Estimates, from a fitted model

Table. ML-estimated shear modulus [GPa].
YFe7.8Ga4.2 (Immm) 67
Y-Ag compound YAg₂ 33.5
Ta0.5Nb0.5C0.99 209
CdGa₄Sb₄S 28.3
cesium sodium fluoride (Cs₀.₂₅Na₀.₇₅F) 20.7
La₃Ge₄N₄ 51
TaSiW 140
YZr0.2B1.8C2 99
zirconium yttrium oxide (Zr₀.₈₆Y₀.₁₄O₁.₉₇₁) 81
Tm12TiO20 73
La₂Be₃Si₃P₈ 49.8
Na2TiS3 19.1
Cd-Ag compound CdAg₂ 23.8
Fe₂CS 65
gallium iron oxide (Ga₅Fe₃O₁₂) 81
BMoRh 148
Sr-In-Ti compound Sr₄In₂Ti 14.8
praseodymium bismuth nitride (Pr₀.₉₅Bi₀.₀₅N) (Fm3̄m, cubic) 70
YbAlSeO2 60
titanium gallium zirconium nitride (Ti₃GaZrN) 94
Yb₄K₂Ge₄Pb₂O₁₇ 44.9
calcium iron bismuth oxide (Ca₂FeBiO₅) (Pnma, orthorhombic) 41.3
Ir₃S₆Sc 68
Rh-Fe-Al compound Rh₂FeAl 81